# Estimates from a network trained on simulations

Calculations on In0.875Ga0.125As/In0.1875Ga0.8125Sb on In0.75Al0.25As(110) with ML-HSE06 + SOC (remark: this method failed a lab check) yield a ΔE_v (In₀.₈₇₅Ga₀.₁₂₅As relative to In₀.₁₈₇₅Ga₀.₈₁₂₅Sb) of -0.8 eV.
Calculations on non-crystalline 59.5ZrO₂–19La₂O₃–21.4HfO₂ (mol%) with ML-r2SCAN with HSE06's shift (remark: a learned potential made the glass; this method failed a lab check) yield an estimated Tauc gap of 5.2 eV.
With ML-r2SCAN with HSE06 band edges, we obtain for a Hᵢ center in rubidium lithium molybdate in Cc (remark: further charges may be stable) an ε(0/-) − E_v of 5.1 eV.
Calculations on La(111) on C40-type TaSi₂(11−21) with ML-r2SCAN+rVV10 (remark: this method failed a lab check) yield a separation work of 2.9 J/m^2.
Calculations on a rhombohedral Bi₂Se₃(0001)/cubic Ge(110) stack with ML-r2SCAN+rVV10 (remark: this method failed a lab check) yield an ideal work of separation (W_sep) of 0.6 J/m^2.
Calculations on SrNbGa₂BiO₈ in Cmc2₁ with ML-r2SCAN and r2SCAN+rVV10 yield an ε(0) of 27.
Calculations on Sn₂VF₆ in C2/c with ML-r2SCAN+U and HSE06 yield an ε(0) of 13.
Calculations on a fcc Pt(110)/γ-AgI(110) stack with ML-r2SCAN+rVV10 with HSE06 band edges (remark: this method failed a lab check) yield an n-type Schottky barrier of 1.1 eV.